Estimates for ideal, clean interfaces

We ran estimated r2SCAN+rVV10 on an YPt$_{2}$(110)/VNi$_{3}$(101) junction and found that its W$_{sep}$ is 4.67 J/m^2.
When the interface between Zn(0001) and VN(001) is calculated with estimated r2SCAN+rVV10 (remark: this method has passed no lab check, and failed one on pairs that react), the W$_{sep}$ is 1.07 J/m^2.